Estimated by a model fitted to DFT

Calculations on the nearest-neighbour pair of a vacancy left by a missing C atom and the Au_C substitutional defect in 4H-SiC (P63mc) with ML-estimated HSE06 yield a binding energy when E_F lies at the conduction band's bottom of 1.44 eV.

Calculations on interstitially diffusing W in the +4 charge state in β-Ga2O3 with ML-r2SCAN yield a long-range migration barrier of 1.37 eV.

With ML-predicted HSE06, we obtain for Al substituting for Zr next to Sc in place of one Zr atom in Hf0.5Zr0.5O2 in hafnia's polar orthorhombic form, with Hf and Zr in alternate (001) planes (remark: shallow levels aren't counted) an energy of the 0/-2 transition above the valence band top of 1.5 eV.

With surrogate HSE06, we obtain for a complex of tellurium replacing an oxygen atom and zirconium on the silicon site in α-quartz SiO2 a neutral complex dissociation energy of 0.49 eV.

With ML-HSE06, we obtain for Si occupying one O site directly beside the Ca_Zr substitutional defect in monoclinic ZrO2 (P21/c) (remark: shallow levels aren't counted) a transition level below conduction band (-2/-3) of 1.37 eV.

With estimated HSE06, we obtain for a complex of substitutional hafnium on the lanthanum sublattice and an indium atom occupying a lanthanum site in A-La2O3 a binding energy with pair and constituents neutral of 0.39 eV.

Calculations on F_Ag + V_Ag complex in Ag (Fm-3m) (fcc) with surrogate r2SCAN yield an activation energy for migration of 0.49 eV.

Calculations on Ni at a Ga site next to an extra, interstitial Co atom in wurtzite GaN (P63mc) with ML-predicted HSE06 yield a binding energy (positive if they attract) (between neutral defects) of 3.16 eV.

Calculations on a complex of a vacancy left by a missing N atom and interstitial Cl at nearest-neighbour separation in h-BN with estimated HSE06 (remark: shallow levels aren't counted) yield a transition level above valence band (+2/+1) of 0.75 eV.

With ML-predicted HSE06, we obtain for Ca on Mg's site next to interstitial Co in rock-salt MgO an energy released by the reaction Ca_Mg(0) + Co_i(+2) → Ca_Mg–Co_i(+2) of 0.04 eV.

Calculations on the As interstitial carrying total charge +3 in LaAlO3 (rhombohedral) with surrogate HSE06 yield a hopping barrier for long-range diffusion of 1.99 eV.

With surrogate HSE06, we obtain for a vacancy on the O sublattice directly beside Sn substituting for Hf in ferroelectric orthorhombic HfO2 a binding energy (positive if they attract) (between neutral defects) of 1.54 eV.